Estimates, from a fitted model

For each compound: ML-estimated band gap [electron-volts]; ML-estimated highest phonon frequency ω_max [cm^-1]; ML-estimated characteristic Debye temperature [K]; ML-estimated atomic volume [Å³/atom]; ML-estimated bulk modulus [GPa]
Cs2ZnS2 = 4.03, 327, 160, 33, 21.2
Sc(RbTe)3 = 2.24, 221, 120, 42, 14.4
NdSe2IO8 = 4.19, 852, 260, 15.3, 46.3
Ge0.94Ti0.02Sb0.05Te0.9S0.1 = 0.67, 221, 210, 27, 35.4
Li4MnGe2P2O12 = 4.75, 1113, 560, 10.5, 97
Sr3Lu2(OCl4)2 = 5.96, 475, 230, 24, 44.8
Sn2.1C0.9N4 = 2.45, 2163, 340, 13.8, 96
Sr4GdB3O10 = 5.82, 1269, 410, 13.6, 91
GeH6CBr3N3 = 3.63, 2962, 180, 15.9, 10.5
Pb0.76Ge0.24Se = 0.34, 81.8, 170, 28, 46.1
BaGa0.95In0.05TlS3 = 2.74, 390, 190, 27, 32.4
CaCdGeS4 = 3.04, 412, 270, 23, 43.5
Rb4SrCl6 = 7.45, 191, 170, 35, 17.4
Rb3Sc0.95Ga0.05S3 = 3.09, 348, 190, 32, 23.6
Ag2RuO3 = 0.83, 631, 240, 13.0, 121
K0.4C3.6H8N4 = 5.70, 3367, 330, 9.1, 12.0
BaMgSnS4 (Fdd2) = 2.87, 406, 230, 27, 33.0
Sr1.8Ca0.2Al2GeO7 = 5.74, 919, 480, 14.1, 99
NiHg3(SCl2)2 = 2.17, 422, 150, 24, 25.1
cubic In0.79Ga0.21P (No. 216) = 1.63, 347, 320, 24, 72
Ge2Bi2S5 = 1.13, 324, 220, 24, 41.6
ordered Ga0.125In0.875P = 1.52, 344, 310, 25, 70
EuTl2SiS4 = 1.98, 505, 170, 26, 30.4
orthorhombic Zn2Co2O5 (No. 33) = 1.64, 654, 430, 10.4, 165
K10Fe4Si4S17 = 2.07, 551, 250, 25, 27.7
Si2NiN2O2 = 3.46, 1133, 660, 11.0, 132
BaLa2Ir3O10 = 0.20, 678, 350, 13.3, 155
KNa2Pd3F9 = 2.49, 526, 300, 14.0, 59
Cs2ZrAg2S4 = 2.85, 375, 190, 28, 25.3
rhombohedral RbIn0.9Fe0.1I4 (No. 161) = 2.31, 184, 98, 45, 10.1
ZrPb0.75Hg0.25S3 = 1.49, 376, 230, 23, 48.0
NaYbGeO4 = 4.13, 825, 400, 13.0, 98